| formula | space group | method | predicted onset–gap separation (E_onset − E_gap) [eV] |
|---|---|---|---|
| C8H23F2N3V | Cc, #9 | ML-r2SCAN+rVV10 shifted to the HSE06 gap | 1.436 |
| K2CdTiO4 | Pmn21, #31 | ML-r2SCAN shifted to the HSE06 gap | 0.500 |